Surrogate-model predictions

Q: What does ML-r2SCAN+rVV10 give for cubic LaPd₃ (100) with a rhombohedral Ni₃Se₂ (101̄1) overlayer?
A: The work of interfacial separation is 2.17 J/m^2.

Q: What does ML-r2SCAN+rVV10 give for cubic TiCoSb (110) with a rhombohedral NaErS₂ (101̄4) overlayer?
A: The work of interfacial separation is 1.02 J/m^2.

Q: What does ML-r2SCAN+rVV10 give for P63/mcm Hf5Ge3(0001) on Pnma Ni2Ge(100)?
A: The work of interfacial separation is 3.83 J/m^2.

Task: estimate the ML-r2SCAN+rVV10 result for cubic Ge (110) with an orthorhombic Au₂O₃ (110) overlayer.
Answer: work of interfacial separation 3.72 J/m^2

Q: What does ML-r2SCAN+rVV10 give for orthorhombic SrGa₂Te₄ (110) with a monoclinic TaAs₂ (201̄) overlayer (remark: this method failed a lab check: work of separation)?
A: The work of interfacial separation is 0.78 J/m^2.

Q: What does ML-r2SCAN+rVV10 give for Zn(0001) on Ni2B(101) (CuAl2 structure) (remark: this method has passed no lab check, and failed one on pairs that react)?
A: The work of separation (WoS) is 3.11 J/m^2.

Task: estimate the ML-r2SCAN+rVV10 result for R-3m BaNiF6(11-20) on R-3m RbSmS2(0001).
Answer: work of interfacial separation 0.64 J/m^2

Task: estimate the ML-r2SCAN+rVV10 result for orthorhombic AlO₂H (100) with an orthorhombic BaZnF₄ (010) overlayer.
Answer: work of interfacial separation 0.9 J/m^2

Q: What does ML-r2SCAN+rVV10 give for P63/mmc Tc(10-10) on R32 Ni3Se2(10-11)?
A: The work of interfacial separation is 2.77 J/m^2.

Task: estimate the ML-r2SCAN+rVV10 result for tetragonal WB (001) with a cubic AuZn (110) overlayer.
Answer: work of interfacial separation 2.46 J/m^2

Q: What does ML-r2SCAN+rVV10 give for cubic K₂Se (111) with a cubic Ar (110) overlayer?
A: The work of interfacial separation is 0.07 J/m^2.

Task: estimate the ML-r2SCAN+rVV10 result for rhombohedral NdAlO₃ (0001) with a hexagonal Ta₅N₆ (0001) overlayer (remark: this method failed a lab check: work of separation).
Answer: work of interfacial separation 2.49 J/m^2

Q: What does ML-r2SCAN+rVV10 give for cubic Si (110) with a cubic Pt (110) overlayer (remark: this method failed a lab check: work of separation)?
A: The work of interfacial separation is 4.72 J/m^2.

Q: What does ML-r2SCAN+rVV10 give for hexagonal SrAgP (0001) with a cubic HfRu (100) overlayer (remark: this method failed a lab check: work of separation)?
A: The work of interfacial separation is 2.63 J/m^2.

Q: What does ML-r2SCAN+rVV10 give for cubic Th (111) with a tetragonal NbAs (001) overlayer?
A: The work of interfacial separation is 3.48 J/m^2.

Q: What does ML-r2SCAN+rVV10 give for orthorhombic PrScO₃ (001) with a cubic PtSn₂ (110) overlayer (remark: this method failed a lab check: work of separation)?
A: The work of interfacial separation is 0.97 J/m^2.

Q: What does ML-r2SCAN+rVV10 give for cubic Cr (100) with a cubic LaB₆ (111) overlayer?
A: The work of interfacial separation is 2.22 J/m^2.

Q: What does ML-r2SCAN+rVV10 give for Pmc21 ScAlN2(010) [wurtzite (10-10)] on Fd-3m C(111)?
A: The work of interfacial separation is 3.54 J/m^2.

Q: What does ML-r2SCAN+rVV10 give for orthorhombic NaMgF₃ (010) with a cubic YMg (100) overlayer (remark: this method failed a lab check: work of separation)?
A: The work of interfacial separation is 1.33 J/m^2.

Task: estimate the ML-r2SCAN+rVV10 result for Pm-3m SmRh(110) on C2/m Nb2Se(001).
Answer: work of interfacial separation 1.93 J/m^2

Task: estimate the ML-r2SCAN+rVV10 result for orthorhombic ZrO₂ (100) with a rhombohedral Bi₂Te₂S (0001) overlayer.
Answer: work of interfacial separation 0.33 J/m^2

Q: What does ML-r2SCAN+rVV10 give for the Al₂O₃ (112̄0) (corundum type)/Ti (0001) interface (remark: this method failed a lab check: a work of adhesion's change between two substrates)?
A: The work of separation (WoS) is 2.73 J/m^2.

Q: What does ML-r2SCAN+rVV10 give for orthorhombic GdGaO₃ (100) with a hexagonal TiB₂ (0001) overlayer (remark: this method failed a lab check: work of separation)?
A: The work of interfacial separation is 3.5 J/m^2.

Task: estimate the ML-r2SCAN+rVV10 result for tetragonal GeO₂ (110) with a monoclinic ZrTe₃ (001) overlayer (remark: this method failed a lab check: work of separation).
Answer: work of interfacial separation 0.33 J/m^2

Q: What does ML-r2SCAN+rVV10 give for orthorhombic Bi₂MoO₆ (100) with a tetragonal ZnCN₂ (100) overlayer?
A: The work of interfacial separation is 0.94 J/m^2.

Task: estimate the ML-r2SCAN+rVV10 result for Pnma PtGe(101) on C2/m PaOBr3(10-1) (remark: this method failed a lab check: work of separation).
Answer: work of interfacial separation 0.38 J/m^2

Q: What does ML-r2SCAN+rVV10 give for rhombohedral RbTmS₂ (101̄4) with an orthorhombic Pd₃S (111) overlayer (remark: this method failed a lab check: work of separation)?
A: The work of interfacial separation is 1.22 J/m^2.

Q: What does ML-r2SCAN+rVV10 give for Pm-3m YbPd(110) on P-3m1 BaMg2Sb2(0001) (remark: this method failed a lab check: work of separation)?
A: The work of interfacial separation is 1.28 J/m^2.

Task: estimate the ML-r2SCAN+rVV10 result for P6/mmm LaGa2(10-12) on I4/mcm RbN3(001) (remark: this method failed a lab check: work of separation).
Answer: work of interfacial separation 0.77 J/m^2

Q: What does ML-r2SCAN+rVV10 give for rhombohedral As (0001) with a cubic Ir (100) overlayer?
A: The work of interfacial separation is 2.77 J/m^2.

Q: What does ML-r2SCAN+rVV10 give for cubic CdS (110) with a monoclinic ScNbO₄ (110) overlayer?
A: The work of interfacial separation is 0.49 J/m^2.

Q: What does ML-r2SCAN+rVV10 give for trigonal La₂O₃ (0001) with a hexagonal Tl (101̄1) overlayer (remark: this method failed a lab check: work of separation)?
A: The work of interfacial separation is 0.46 J/m^2.